Estimates, from a fitted model

# ML-estimated forbidden gap [eV]; ML-estimated Young's modulus E [GPa]
LaFe4P11.89Sb0.11 (Im-3): 0.18, 288
La2CuTiO6 (P2_1/c): 1.7, 181
EuCdSnSe4 (Ama2): 2.0, 42.0
Fe2Pt0.15O2.85: 1.6, 184
K2Mn2TeBr10: 2.6, 15.6
Hg3Bi2S2Cl7.76Br0.24: 3.2, 26.9
Ba3Er2(PSe4)4: 2.2, 37.4
NaInI3.3Cl0.7O12: 4.5, 39.3